| compound | symmetry | functional | ωp [eV] |
|---|---|---|---|
| YCu2IP2 | P-3m1 | ML-r2SCAN meta-GGA | 3.20 |